Estimated by a model fitted to DFT

monoclinic hafnium oxide, interstitial manganese atom neighboring lanthanum incorporated on the hafnium sublattice by estimated HSE06 => binding energy (positive if they attract) (La_Hf(-1) + Mn_i(+1) → La_Hf–Mn_i(0)) 0.58 eV